Formula, Space group, Theory, Remark, Highest Γ-point phonon frequency [cm-1]
BeSi2As2, Ia-3d, ML-DFT-r2SCAN, without LO-TO splitting, 543
Al2BaO4, P21/c, ML-DFT-r2SCAN, without LO-TO splitting, 909
Ba4O3F2, C2/m, ML-DFT-r2SCAN, without LO-TO splitting, 381
TiAgNaO3, C2/c, ML-DFT-HSE06, without LO-TO splitting, 785
NiGeSi2O7, P1, ML-r2SCANh, without LO-TO splitting, 1107
InFeCuS3, C2221, ML-DFT-r2SCAN, without LO-TO splitting, 346
LiGd2BeZn2PO9, P-1, ML-r2SCAN+U, without LO-TO splitting, 1012
AlYTeO6, P312, ML-DFT-r2SCAN, without LO-TO splitting, 753
W18O53, I4mm, ML-PBEsol+U, without LO-TO splitting, 1054
ordered SiTe0.5S1.5, Pm, ML-r2SCAN+rVV10, without LO-TO splitting, 592
GeWO5, Cc, ML-DFT-r2SCAN, without LO-TO splitting, 1011
CuRb2Cl4, Cmce, ML-r2SCAN+rVV10, without LO-TO splitting, 301